Surrogate-model predictions

{"compound": "wurtzite ZnO", "space_group": "P6_3mc", "system": "germanium–arsenic complex (GeZn–AsO)", "method": "estimated HSE06", "E_bind (isolated defects minus complex) for (As_O-Ge_Zn)²⁺ formed from As_O⁰ + Ge_Zn²⁺ [eV]": 0.68}
{"compound": "diamond cubic Si", "system": "chromium–carbon complex (Cr_i–C_i)", "method": "estimated HSE06", "E_bind (isolated defects minus complex) for n-type limit, E_F = E_c [eV]": 2.08}
{"compound": "Ge-I", "system": "lithium–tellurium complex (Li_i–Te_Ge)", "method": "ML-predicted HSE06", "E_bind (isolated defects minus complex) for (Te_Ge-Li_i)³⁺ formed from Te_Ge²⁺ + Li_i⁺ [eV]": -0.56}
{"compound": "4H-SiC", "system": "cobalt–phosphorus complex (Co_i–P_C)", "method": "surrogate HSE06", "E_bind (isolated defects minus complex) for (P_C-Co_i)⁰ formed from P_C⁺ + Co_i⁻ [eV]": 0.68}
{"compound": "monoclinic HfO2", "system": "beryllium–titanium complex (Be_i–Ti_Hf)", "method": "ML-HSE06", "E_bind (isolated defects minus complex) for neutral defects [eV]": 1.53}
{"compound": "alpha-Al2O3", "system": "chlorine–gallium complex (Cl_i–Ga_Al)", "method": "ML-HSE06", "E_bind (isolated defects minus complex) for (Ga_Al-Cl_i)⁺ formed from Ga_Al⁰ + Cl_i⁺ [eV]": 0.21}
{"compound": "rhombohedral LaAlO3", "space_group": "R-3c", "system": "carbon–iron complex (C_i–Fe_Al)", "method": "surrogate HSE06", "E_bind (isolated defects minus complex) for (Fe_Al-C_i)⁰ formed from Fe_Al⁰ + C_i⁰ [eV]": 0.68}
{"compound": "monoclinic ZrO2", "system": "tin–rhenium complex (SnZr–ReZr)", "method": "ML-estimated HSE06", "E_bind (isolated defects minus complex) for neutral defects [eV]": 0.05}
{"compound": "h-BN", "space_group": "P63/mmc", "system": "C on B's site next to Y on B's site", "method": "surrogate HSE06", "E_bind (isolated defects minus complex) for neutral defects [eV]": 0.76}
{"compound": "2H-WS2", "space_group": "P6_3/mmc", "system": "yttrium–selenium complex (YW–SeS)", "method": "estimated HSE06", "E_bind (isolated defects minus complex) for (Se_S-Y_W)⁻ formed from Se_S⁰ + Y_W⁻ [eV]": 0}
{"compound": "wurtzite GaN", "system": "hafnium–carbon complex (HfGa–CGa)", "method": "estimated HSE06", "E_bind (isolated defects minus complex) for (C_Ga-Hf_Ga)⁰ formed from C_Ga⁺ + Hf_Ga⁺ + 2 e⁻ [eV]": 0.73}
{"compound": "β-Ga2O3", "space_group": "C2/m", "system": "interstitial C next to interstitial O", "method": "estimated HSE06", "E_bind (isolated defects minus complex) for (C_i-O_i)⁰ formed from C_i⁰ + O_i⁰ [eV]": 2.39}
{"compound": "α-quartz SiO2", "space_group": "P3_221", "system": "strontium–scandium complex (SrSi–ScSi)", "method": "ML-predicted HSE06", "E_bind (isolated defects minus complex) for (Sc_Si-Sr_Si)²⁻ formed from Sc_Si⁻ + Sr_Si⁻ [eV]": -0.02}
{"compound": "α-quartz GeO2", "system": "potassium–zirconium complex (K_i–Zr_Ge)", "method": "estimated HSE06", "E_bind (isolated defects minus complex) for neutral defects [eV]": 0.27}
{"compound": "c-In2O3", "system": "fluorine–beryllium complex (FO–BeIn)", "method": "estimated HSE06", "E_bind (isolated defects minus complex) for n-type limit, E_F = E_c [eV]": 0.9}
{"compound": "diamond (C)", "system": "tin–silicon complex (SnC–SiC)", "method": "ML-estimated HSE06", "E_bind (isolated defects minus complex) for (Si_C-Sn_C)⁰ formed from Si_C⁰ + Sn_C⁰ [eV]": -3.18}
{"compound": "hexagonal La2O3", "system": "beryllium–carbon complex (Be_i–C_La)", "method": "estimated HSE06", "E_bind (isolated defects minus complex) for (C_La-Be_i)³⁻ formed from C_La³⁻ + Be_i⁰ [eV]": 2.78}
{"compound": "zinc-blende ZnSe", "system": "selenium–magnesium complex (SeZn–MgZn)", "method": "surrogate HSE06", "E_bind (isolated defects minus complex) for (Mg_Zn-Se_Zn)⁺ formed from Mg_Zn⁰ + Se_Zn⁺ [eV]": 0.18}